Learned estimates of DFT results for real and hypothetical materials (not calculations):

Formula; Space group; System; Method; Remark; Result
Mg2Au on GaN(000-1); -; -; ML-r²SCAN with HSE06 band edges; this method failed a lab check; Schottky barrier to the conduction band 0.84 eV
orthorhombic YSc6Cr2O12; Cmmm; -; ML-r²SCAN; -; bulk modulus 176 GPa
hexagonal Zr; P6_3/mmc; isolated Cr impurity; ML-r²SCAN; -; solution energy E_sol (elemental solute reference) 0.77 eV
trigonal AgCdScCl6; P-31c; -; ML-HSE06; -; predicted band gap E_g 4.14 eV
rhombohedral InYN2; R3m; (11-20) surface plane; ML-r²SCAN; -; ionization energy 4.08 eV
trigonal RbK3(SeO4)2; P-3m1; -; ML-r²SCAN; -; electronic contribution to the dielectric constant from r2SCAN 2.42
junction between Si1−xGex (x = 0.96875) and AlAs1−xPx (x = 0.1875) on a (110) Ge substrate; -; -; ML-HSE06 + SOC; this method failed a lab check; CBO (AlAs0.8125P0.1875 relative to Si0.03125Ge0.96875) -0.06 eV
tetragonal La3InSn2; P4/mmm; -; ML-r²SCAN; -; Drude plasma energy ħΩ_p 3.37 eV
tetragonal TaCo4Sn6; I-42m; -; ML-r²SCAN; -; Drude plasma energy ħΩ_p 2.57 eV
junction between InxGa1−xAs (x = 0.6875) and In0.875Ga0.125As0.5625P0.4375 on a (001) GaSb substrate; -; -; ML-HSE06 + SOC; this method failed a lab check; CBO (In0.875Ga0.125As0.5625P0.4375 relative to In0.6875Ga0.3125As) 0.20 eV
junction between La0.5Bi0.5Al0.25Sc0.75O3 and BaTiO3 on a (001) KTaO3 substrate; -; -; an ML model of a dielectric-dependent hybrid + SOC; this method failed a lab check; CBO (BaTiO3 relative to La0.5Bi0.5Al0.25Sc0.75O3) -1.27 eV
orthorhombic Nd4Ni3V2O14; Pna2_1; -; ML-r²SCAN+U; 4f levels left out; predicted band gap E_g 1.92 eV
orthorhombic BaMg2NiCl8; Cmmm; -; ML-r²SCAN+U; -; hole effective mass 3.7 mₑ
Cu2GaAlSe4; I-42m; Si on Ga's site; ML-r²SCAN with HSE06 band edges; further charges may be stable; (+1/0) level relative to the valence band maximum 1.36 eV
monoclinic Ba2GaGeN; P2_1/m; interstitial H; ML-HSE06; further charges may be stable; (+1/0) level relative to the valence band maximum 0.35 eV
monoclinic AgAl(SO4)2; C2/m; (0 0 1) surface plane, from the bulk band edges; ML-HSE06; -; ionization energy 6.68 eV
tetragonal CaMg4Pd5; P4/mmm; -; ML-r²SCAN; -; elastic shear modulus 32.4 GPa
LaSF (001)/AlSb (110) stack; -; -; ML-r²SCAN+rVV10 with HSE06 band edges; -; VBO (LaSF relative to AlSb) -2.36 eV
trigonal Ti2Ni3CuAl2; P3m1; -; ML-r²SCAN; -; Drude plasma energy ħΩ_p 2.94 eV
In8BiN7; F-43m; In migration by the interstitial mechanism, charge: 3, path: the easiest; ML-r²SCAN on a learned potential's paths; -; E_m 0.82 eV
monoclinic Ba3Au4As4; C2/m; (1 1 -1) surface plane; an ML model of the study of adsorption in HSE06 (starting from r²SCAN's structures); -; E_ads(O) from HSE06 0.29 eV
I4/mmm NbPd3(001) on I41/a CaMoO4(001); -; -; ML-r²SCAN+rVV10 with HSE06 band edges; this method failed a lab check; Schottky barrier to the conduction band 0.55 eV
Cs9AsTe3; Pm-3m; -; ML-r²SCAN; -; electronic contribution to the dielectric constant from r2SCAN 4.41
NaNdTeSe; R3m; -; ML-r²SCAN+rVV10; -; bulk modulus 37.1 GPa
Sm3CuGeS7; P63; -; ML-HSE06; 4f levels left out; predicted band gap E_g 2.71 eV
trigonal Mn6GePo4; P3m1; (11-20) surface plane; an ML model of the study of adsorption in HSE06+D4 (starting from r²SCAN's structures); -; adsorption energy ΔE_H calculated with HSE06+D4 -0.03 eV
hexagonal Ta2V3Ga3; P-6m2; (10-11) surface plane; ML-r²SCAN; -; E_vac − E_F 4.15 eV
a-Se-Si-Sn (11 at.% Si and 8 at.% Sn, balance Se); -; -; ML-r²SCAN+rVV10; a learned potential made the glass; formation energy -0.16 eV/atom
a-ITO (Sn:In = 53:47); -; -; ML-r²SCAN+rVV10; a learned potential made the glass; mass per unit volume 6.73 g/cm^3
AgTmO2; R-3m; Ag on Tm's site; ML-r²SCAN with HSE06 band edges; "further charges may be stable; 4f levels left out"; (+1/0) level relative to the valence band maximum 0.47 eV
trigonal Ba3CaZn4Ga4Rh4; P3m1; -; ML-r²SCAN; -; enthalpy of formation -0.52 eV/atom
hexagonal BaNi2Ga9; P6/mmm; neutral Ga monovacancy, Ga-rich conditions; ML-r²SCAN; -; defect formation energy -0.05 eV